Estimated by a model fitted to DFT

| Formula | Functional | Ideal work of separation (W_sep) [J/m^2] |
|---|---|---|
| orthorhombic Cu3Sn(001) deposited on L12 ScRh3(100) | ML-r²SCAN+rVV10 | 3.6 |
| Fm-3m Ag(111) on Fd-3m YIr2(110) | ML-r²SCAN+rVV10 | 2.6 |